ML-r²SCAN+rVV10 predicts that a-TiO₂-La₂O₃-Sc₂O₃ (molar ratio 64.9:18.9:16.2) (remark: a learned potential made the glass) has a density of 4.75 g/cc. ML-r²SCAN+rVV10 predicts that amorphous As16Ge18Te48Se18 (remark: a learned potential made the glass) has a density of 5.08 g/cc. ML-r²SCAN+rVV10 gives a-Al₂O₃-SiO₂-La₂O₃ (molar ratio 65.5:27.6:6.9) (remark: a learned potential made the glass) a density of 3.37 g/cc. ML-r²SCAN+rVV10 gives a-Al₀.₆₄P₀.₃₆O₀.₈N₀.₇₁ (remark: a learned potential made the glass) a density of 3.05 g/cc. ML-r²SCAN+rVV10 gives a-Se₄₅S₃₇W₁₃As₅ (remark: a learned potential made the glass) a density of 4.05 g/cc. ML-r²SCAN+rVV10 predicts that a-Ga₂O₃-TeO₂-ZnO (molar ratio 39.9:36.4:23.8) (remark: a learned potential made the glass) has a density of 5.27 g/cc. ML-r²SCAN+rVV10 predicts that amorphous Si73Fe21Cu6 oxide (remark: a learned potential made the glass) has a density of 2.69 g/cc. ML-r²SCAN+rVV10 gives a-Se₆₈Sb₂₅Ca₇ (remark: a learned potential made the glass) a density of 4.88 g/cc. ML-r²SCAN+rVV10 gives a-Si₀.₇₄Al₀.₂₆O₀.₅₉N₀.₈₅ (remark: a learned potential made the glass) a density of 2.91 g/cc. ML-r²SCAN+rVV10 predicts that a-Si₀.₈₆Y₀.₁₄O₁.₄₅N₀.₃₂ (remark: a learned potential made the glass) has a density of 2.86 g/cc. ML-r²SCAN+rVV10 predicts that a-Si₀.₈₃Al₀.₁₇O₁.₂₁N₀.₄₇ (remark: a learned potential made the glass) has a density of 2.61 g/cc. ML-r2SCAN meta-GGA predicts that Co₆₃B₂₈Mg₉ amorphous alloy (remark: a learned potential made the glass) has a density of 7.15 g/cc. ML-r²SCAN+rVV10 predicts that a-Si₀.₃₈Al₀.₃₉B₀.₂₃O₁.₁₁N₀.₃₉ (remark: a learned potential made the glass) has a density of 2.63 g/cc. ML-r²SCAN+rVV10 predicts that amorphous Ga18Ta76Se6 (remark: a learned potential made the glass) has a density of 14.33 g/cc. ML-r²SCAN+rVV10 gives a-ZnO-In₂O₃-BaO (molar ratio 61.5:18.3:20.1) (remark: a learned potential made the glass) a density of 5.98 g/cc. ML-r²SCAN+rVV10 gives amorphous Ge14Se81Te5 (remark: a learned potential made the glass) a density of 4.29 g/cc. ML-r²SCAN+rVV10 gives amorphous Si47Al30Ca23 oxynitride with 36% N (remark: a learned potential made the glass) a density of 2.89 g/cc. ML-r2SCAN meta-GGA gives a-Ti₅₈N₂₈Pb₁₄ (remark: a learned potential made the glass) a density of 6.28 g/cc. ML-r²SCAN+rVV10 gives a-Se₇₈Ge₂₂ (remark: a learned potential made the glass) a density of 4.15 g/cc. ML-r²SCAN+rVV10 gives a-Hf₀.₇₁B₀.₂₉O₀.₄₁N₀.₉₆ (remark: a learned potential made the glass) a density of 8.60 g/cc. ML-r²SCAN+rVV10 predicts that a-Hf₀.₈₂Al₀.₁₈ON₀.₆₁ (remark: a learned potential made the glass) has a density of 9.07 g/cc. ML-r²SCAN+rVV10 predicts that a-CaO-Ta₂O₅-GeO₂-TiO₂ (molar ratio 42.9:13:24.9:19.2) (remark: a learned potential made the glass) has a density of 4.88 g/cc. ML-r²SCAN+rVV10 predicts that a-Sb₃₈Se₃₀Te₂₅Si₇ (remark: a learned potential made the glass) has a density of 5.21 g/cc. ML-r²SCAN+rVV10 predicts that a-SiO₂-Na₂O (molar ratio 73.4:26.6) (remark: a learned potential made the glass) has a density of 2.37 g/cc. ML-r²SCAN+rVV10 predicts that a-Sb₃₀Zr₂₉Se₂₈Te₁₃ (remark: a learned potential made the glass) has a density of 5.81 g/cc. ML-r²SCAN+rVV10 gives amorphous Ag73Al15Ge8Ta4 oxide (remark: a learned potential made the glass) a density of 6.73 g/cc. ML-r²SCAN+rVV10 gives a-Si₀.₈₇B₀.₁₃O₁.₆₃N₀.₂ (remark: a learned potential made the glass) a density of 2.23 g/cc. ML-r²SCAN+rVV10 gives amorphous Sn52P32As16 oxide (remark: a learned potential made the glass) a density of 4.71 g/cc. ML-r²SCAN+rVV10 predicts that a-TeO₂-WO₃ (molar ratio 76:24) (remark: a learned potential made the glass) has a density of 5.90 g/cc. ML-r²SCAN+rVV10 predicts that a-GeO₂-TiO₂-Y₂O₃ (molar ratio 43.9:40.5:15.6) (remark: a learned potential made the glass) has a density of 4.46 g/cc. ML-r²SCAN+rVV10 gives a-SiO₂-GeO₂-ZnO (molar ratio 42:29:29) (remark: a learned potential made the glass) a density of 3.47 g/cc. ML-r2SCAN meta-GGA gives Fe₅₆P₂₃Co₂₁ amorphous alloy (remark: a learned potential made the glass) a density of 7.30 g/cc.